Estimates, from a fitted model

# ML-estimated bulk modulus B [GPa]; ML-estimated average volume per atom [Å³ per atom]; ML-estimated Hill shear modulus [GPa]
CaFeGa2: 69 18.73 36.8
HoPd1.08Zn0.92: 90 19.33 27.0
FeZrNb: 150 17.09 51
TaAlCuO5: 150 11.35 70
ErTm2: 46 30.2 29.3
Zn0.5Ni0.5F2: 110 11.29 41.2
ZrMnPt5: 230 15.59 100
Fe0.8Ga0.2: 140 12.30 65
Na6NbO6: 59 13.81 30.2
V0.4Ti0.6RhAs: 170 14.77 70
NH4Ta4O6Br: 100 11.04 51
Si5Zn4Fe3H2O18: 110 11.28 42.1
Ge0.3Si0.7O2 (No. 152): 44 12.55 38.7
CeOs4Se12: 74 21.1 35.2
SmYbO3: 150 13.90 73
Ta0.02V0.98: 160 13.90 42.2
Ca2Re2Ni2WO14: 130 11.45 56
YbCd2Bi2 (P-3m1): 43 29.6 17.3
AgDyO2: 120 16.45 33.9
ScO: 170 11.30 108
RbGa3Te5: 18 34.0 11.2
YCl4: 17 28.7 7.5
FeSe0.95S0.05: 33 19.05 20.2
EuCoSn3: 63 23.1 32.9
La2S2O7: 90 13.60 37.9
Rb4Ca3Co6O14: 80 14.12 41.5
HfMoO4 (Pbcn): 200 11.53 90
La3Ni2Pt2Au3: 100 20.5 31.3
Ta1.7Zr0.3C0.92: 250 14.17 134
V0.02Co0.98S0.89: 110 14.30 61
Cs0.83Fe0.344La1.376Se2: 33 32.6 16.2
Nb0.85Ta0.15N: 330 10.52 199